Machine-learning estimates for materials that may not exist (not first-principles results):

interface between PdTe and ZnO(000-1) by ML-DFT-r2SCAN => interfacial energy per unit area (γ_int) 1.1 J/m2
P42/mnm MgF2(110) on C2/m HgCdO2(11-1) by ML-r²SCAN+rVV10 (remark: this method failed a lab check) => ideal work of separation (W_sep) 0.7 J/m2
Ca4As2O(001) (I4/mmm)/GaPO4(0001) (P3121) junction by ML-r²SCAN+rVV10 with HSE06 band edges => valence band offset of Ca4As2O with respect to GaPO4 4.5 eV
Ta4GeSi (P4/mcc), (101) surface by ML-RPBE => energy of hydrogen adsorption with the revised Perdew–Burke–Ernzerhof (RPBE) functional -0.9 eV
Ba2Sr4Ge4PN3 (P-3m1) by ML-DFT-r2SCAN => bulk resistivity at room temperature 64 μΩ cm
Hf2GaN (R3m, no. 160), (11-20) surface plane by ML-DFT-r2SCAN => E_surf 2.0 J/m2
W3V electrode on a-Al2O3 by ML-DFT-r2SCAN (remark: a learned potential made the glass; this method failed a lab check) => eWF 4.0 eV
largely disordered PbRh electrode on a-HfO2, interfacial oxygen 2 nm⁻² by ML-DFT-r2SCAN (remark: a learned potential made the glass; this method failed a lab check) => eWF 5.0 eV